{"compound": "FeRh4", "space_group": "C2/m", "method": "ML-r2SCAN", "imaginary dielectric function ε2(633 nm)": 37.0}